Cd0.125Zn0.875O/Al0.8125Ga0.1875N on GaN(10−10) / ML-HSE06 + SOC (remark: this method failed a lab check) / hole barrier from the first layer into the second: 0.61 eV
TiIr3 (111)/TaAs2 (100) junction, fit 2 / ML-r²SCAN+rVV10 (remark: this method failed a lab check) / work of separation: 3.64 J/m²